Surrogate-model predictions for possibly hypothetical materials (not calculations):

Compound	Space group	Method	Energy of formation [eV per atom]
rhombohedral Bi3Nb4NaO13	R3m	ML-r2SCAN+rVV10	-2.33